## Ca3MgPtO6 (space group R-3c, #167), (10-11) surface plane, from the bulk band edges
ML-hybrid DFT (HSE06) results
conduction band minimum below the vacuum level: 0.8 eV

## Cu2SnF8 (space group I222, #23), (0 1 3) surface plane, from the bulk band edges
ML-DFT (r2SCAN) results
conduction band minimum below the vacuum level: 6.7 eV

## SiAs (space group C2/m), (20-1) surface, from the bulk band edges
ML-r²SCAN+rVV10 results
conduction band minimum below the vacuum level: 3.9 eV

## ScCoO3 (space group R-3c, #167), (10-14) surface plane, from the bulk band edges
ML-DFT (r2SCAN) results
conduction band minimum below the vacuum level: 4.7 eV

## HfSe2 (space group Fd-3m, #227), (1 0 0) surface plane, from the bulk band edges
ML-hybrid DFT (HSE06) results
conduction band minimum below the vacuum level: 5.1 eV

## Ca2LaWO6 (space group P21/c, #14), (0 1 0) surface plane, from the bulk band edges
ML-hybrid DFT (HSE06) results
conduction band minimum below the vacuum level: 2.2 eV

## LiGa5S8 (space group C2, #5), (0 0 1) surface plane, from the bulk band edges
ML-hybrid DFT (HSE06) results
conduction band minimum below the vacuum level: 3.6 eV

## Al4Si3O12 (space group P-1, #2), (1 0 0) surface plane, from the bulk band edges
ML-DFT (r2SCAN) results
conduction band minimum below the vacuum level: 2.6 eV

## BiLuS3 (space group P21/m, #11), (0 0 1) surface plane, from the bulk band edges
ML-hybrid DFT (HSE06) results
conduction band minimum below the vacuum level: 4.3 eV

## Al2UO6 (space group P42/mnm, #136), (1 0 1) surface plane, from the bulk band edges
ML-hybrid DFT (HSE06) results
conduction band minimum below the vacuum level: 4.6 eV

## MgGa2GeN4 (space group I-42m, #121), (1 1 0) surface plane, from the bulk band edges
ML-hybrid DFT (HSE06) results
conduction band minimum below the vacuum level: 3.0 eV

## Rb2NiO2 (space group I4/mmm, #139), (1 1 0) surface plane, from the bulk band edges
ML-DFT (r2SCAN) results
conduction band minimum below the vacuum level: 1.8 eV

## MgB2C2 (space group Pnnm, #58), (1 1 0) surface plane, from the bulk band edges
ML-hybrid DFT (HSE06) results
conduction band minimum below the vacuum level: 1.6 eV

## orthorhombic BiCrO3, (0 0 1) surface plane, from the bulk band edges
ML-r²SCAN+U results
conduction band minimum below the vacuum level: 2.3 eV

## SrCa2BiN (space group P4/mmm, #123), (0 0 1) surface plane, from the bulk band edges
ML-hybrid DFT (HSE06) results
conduction band minimum below the vacuum level: 1.4 eV

## Ca2TeS (space group R-3m), (10-14) surface, from the bulk band edges
ML-hybrid DFT (HSE06) results
conduction band minimum below the vacuum level: 2.6 eV

## GdNi3O6 (space group C2/m, #12), (6 0 -1) surface plane, from the bulk band edges
ML-hybrid DFT (HSE06) results
conduction band minimum below the vacuum level: 4.7 eV

## TmTaO4 (space group I41md, #109), (3 1 0) surface plane, from the bulk band edges
ML-r²SCAN+U results
remark: 4f levels left out
conduction band minimum below the vacuum level: 3.4 eV

## B2HfO5 (space group C2/c, #15), (1 0 0) surface plane, from the bulk band edges
ML-hybrid DFT (HSE06) results
conduction band minimum below the vacuum level: 1.7 eV

## SnGe3S6 (space group P21, #4), (1 0 -2) surface plane, from the bulk band edges
ML-r²SCAN+rVV10 results
conduction band minimum below the vacuum level: 4.0 eV

## Na3BP2 (space group P21/c, #14), (1 1 -1) surface plane, from the bulk band edges
ML-r²SCAN+rVV10 results
conduction band minimum below the vacuum level: 1.7 eV

## BaTa2O6 (space group Pnma, #62), (2 0 1) surface plane, from the bulk band edges
ML-hybrid DFT (HSE06) results
conduction band minimum below the vacuum level: 2.2 eV

## CaAl2P2 (space group P63/mmc, #194), (0001) surface plane, from the bulk band edges
ML-DFT (r2SCAN) results
conduction band minimum below the vacuum level: 3.6 eV

## SrCaVO(PO4)2 (space group P21/c, #14), (1 0 0) surface plane, from the bulk band edges
ML-r²SCAN+U results
conduction band minimum below the vacuum level: 4.4 eV

## Li2RuO3 (space group C2/c, #15), (0 0 1) surface plane, from the bulk band edges
ML-hybrid DFT (HSE06) results
conduction band minimum below the vacuum level: 1.7 eV

## C6H2N3Cl3 (space group P21, #4), (1 0 1) surface plane, from the bulk band edges
ML-r²SCAN+rVV10 results
conduction band minimum below the vacuum level: 3.3 eV

## Sr3Fe4V6O24 (space group P-1), (010) surface, from the bulk band edges
ML-r²SCAN+U results
conduction band minimum below the vacuum level: 4.5 eV

## SrHfN2 (space group P4/nmm), (100) surface, from the bulk band edges
ML-DFT (r2SCAN) results
conduction band minimum below the vacuum level: 1.2 eV

## La8Cu3O16 (space group P-1), (100) surface, from the bulk band edges
ML-DFT (r2SCAN) results
conduction band minimum below the vacuum level: 3.7 eV

## Rb3PO4 (space group P2/m, #10), (0 0 1) surface plane, from the bulk band edges
ML-hybrid DFT (HSE06) results
conduction band minimum below the vacuum level: -0.9 eV

## GeMoO4 (space group P21/c, #14), (2 1 0) surface plane, from the bulk band edges
ML-DFT (r2SCAN) results
conduction band minimum below the vacuum level: 5.4 eV

## Ca2LaAg5Se6 (space group C2/m, #12), (1 0 -1) surface plane, from the bulk band edges
ML-hybrid DFT (HSE06) results
conduction band minimum below the vacuum level: 3.4 eV